{"compound": "CdRh2Se4", "space_group": "Fd-3m", "method": "ML-r2SCAN", "hole mass [m_e]": 2.2}
{"compound": "Pt3Ge2", "space_group": "Cmcm", "method": "ML-r2SCAN", "estimated band gap [eV]": 0.0}
{"compound": "tetragonal Hf1 Sb1 Zr2(101) surface", "space_group": "I4̄", "method": "an ML model of the study of adsorption in HSE06+D4 (starting from r2SCAN's structures)", "adsorption energy of H by HSE06+D4 [eV]": -1.5}
{"compound": "tetragonal Ca4 O1 P2", "space_group": "I4̄2d", "system": "F-on-O substitution (F_O), in the growth that favours it most", "method": "ML-r2SCAN with HSE06 band edges", "remark": "further charges may be stable", "formation energy with Fermi level in mid gap [eV]": -0.1}
{"compound": "Pr5Ir2Cu", "space_group": "I4/mcm", "system": "Pr migration by the interstitial mechanism, path: the easiest", "method": "ML-r2SCAN on a learned potential's paths", "migration barrier [eV]": 0.3}
{"compound": "Y9Cu14Ag7Pd6", "space_group": "R32", "method": "ML-r2SCAN", "estimated band gap [eV]": 0.0}
{"compound": "amorphous Sr48Si40B12 oxynitride with 14% N", "method": "ML-r2SCAN with HSE06's shift", "remark": "a learned potential made the glass; this method failed a lab check", "estimated Tauc gap [eV]": 5.1}
{"compound": "orthorhombic C₁₀H₁₂Br₄N₂Ge", "space_group": "Cmcm", "method": "ML-r2SCAN+rVV10", "mean electron effective mass [m_e]": 2.1}
{"compound": "In(101)/YAlO₃(001)", "method": "ML-r2SCAN+rVV10 with HSE06 band edges", "electron barrier [eV]": 3.2}
{"compound": "MnCr2SnO6", "space_group": "R3", "system": "(21-31) surface", "method": "ML-r2SCAN", "ionization energy [eV]": 4.9}
{"compound": "Fm-3m TiN(100) on P4mm PbTiO3(100)", "method": "ML-r2SCAN+rVV10 with HSE06 band edges", "remark": "this method failed a lab check", "electron barrier [eV]": 0.2}
{"compound": "amorphous P₂O₅-La₂O₃-Na₂O-SiO₂ (molar ratio 27.8:23.5:22.6:26.1)", "method": "ML-r2SCAN+rVV10", "remark": "a learned potential made the glass", "formation energy [eV/atom]": -3.0}
{"compound": "monoclinic Ba2 Sb6 Si1", "space_group": "C2/c", "system": "vanadium-on-Sb substitution, in the growth that favours it most", "method": "ML-r2SCAN+rVV10 with HSE06 band edges", "remark": "further charges may be stable", "formation energy with Fermi level in mid gap [eV]": 2.3}
{"compound": "orthorhombic As1 Ca2 N1 O3(100) surface", "space_group": "Pnma", "method": "ML-r2SCAN", "ionization energy [eV]": 4.4}
{"compound": "Pm-3m RuAl(110) on F-43m ZnS(110), fit 2", "method": "ML-r2SCAN+rVV10 with HSE06 band edges", "remark": "this method failed a lab check", "electron barrier [eV]": 1.1}
{"compound": "tetragonal Ca5 Cu1 Ga4 In8 Y10", "space_group": "P4/mmm", "method": "ML-r2SCAN", "bulk modulus [GPa]": 53}